formula  symmetry  case  theory  adsorption energy of O by RPBE [eV]
orthorhombic SrSbNi2  Amm2  (001) face  ML-RPBE  -0.69